None of the values below was calculated or measured; each is a machine-learned estimate of what the named method would yield. Some random noise has been added.

Evaluating the E_bind (positive means attraction) for neutral pair from neutral constituents for the Te_{As}-Sr_{Ga} complex in CuAu-I ordered In0.5Ga0.5As (P-4m2, ordered alloy structure) with estimated HSE gives 1.8 eV.
For reference, the estimated HSE interstitial trapping energy (energy before capture minus energy after, neutral charge states throughout) for the defect in Si made by adding an interstitial Cl atom to a vacancy decorated with four As on adjacent substitutional sites is about 1.4 eV.
For the Be(0001)/B-terminated aluminium diboride-type NbB$_{2}$(0001) boundary decorated with 1.4e15 atoms/cm² of S (remark: not checked against measurements), the relaxed film-substrate work of separation at the estimated r²SCAN level of theory is 0.9 J m⁻².
Next is N on O's site next to interstitial Nb in rutile SnO2 (P42/mnm), where estimated HSE puts the pairing energy for neutral defects (energy cost of separating the pair) at 3.4 eV.
We report the estimated r²SCAN bulk-to-interface transfer energy (dopant energy at the best interface site minus that in the semiconductor) for Si on a host lattice site at the interface of Ge(110) with an overlayer of ErAs (remark: an idealized interface) as 0.03 eV.
At the estimated HSE level, the binding energy (positive if they attract) (between neutral defects) for the (Liᵢ–Si_O) defect complex in o-hafnium(IV) oxide (No. 29) is 2.21 eV.
This section concerns Hf at an interstitial site at the junction of Lu and Si(110) (remark: an idealized interface), whose bulk-to-interface transfer energy (dopant energy at the best interface site minus that in the semiconductor) in estimated r²SCAN is about -2.0 eV.
In the case of the Ta_i defect at the interface that Si(110) forms with LaSn$_{3}$ (relaxed from COD 5910073) (remark: an idealized interface), the energy of segregation (dopant at the optimal interface site minus dopant in the semiconductor) from estimated r²SCAN is -2.33 eV.
Using estimated r²SCAN, we find that the interface segregation energy for an interstitial Sc atom where Re$_{2}$P meets Si(100) (remark: an idealized interface) is -3.4 eV.
For a vacancy of O next to Sc on Sn's site in alpha-SnO (P4/nmm), we find the estimated HSE binding energy (neutral defects, positive = bound) to be about 0.2 eV.
If estimated HSE is used for a vacant site bordered by three Be in substitutional positions in diamond cubic silicon after capturing an extra Cu atom between lattice sites, the resulting attachment energy (one extra neutral interstitial joining a neutral cluster, positive if bound) is about 2.3 eV.
The short answer is that the estimated HSE E_bind (energy released on pairing) for neutral pair from neutral constituents for a vacancy of Ge next to Mn on Ge's site in zinc-blende SiGe (F-43m, an ordered alloy) is 0.24 eV.
